Output of a DFT surrogate for possibly hypothetical materials (not first-principles results)

ML-HSE06 predicts that Sr2Bi2Ti2OF2 in I4/mmm has an estimated bandgap energy of 0.00 eV.
ML-r2SCAN predicts that CeCoZn(001) surface in C2/m, #12 has a work function of 2.92 eV.
ML-r2SCAN predicts that an AlZn gate electrode on a-HfSiO4 (remark: a learned potential made the glass; this method failed a lab check) has a Φm,eff of 3.96 eV.
ML-r2SCAN predicts that Ti2SnO6 in P63/mmc, #194 has an ε(0) of 64.6.